Surrogate-model predictions

Crystal; Functional; Work of separation [J/m²]
Cmcm SrSn(001) on Pm-3m TiRu(100); ML-estimated r2SCAN+rVV10; 2.45
hexagonal Pr(0001) with a monoclinic ZrTe3(001) overlayer; ML-estimated r2SCAN+rVV10; 1.78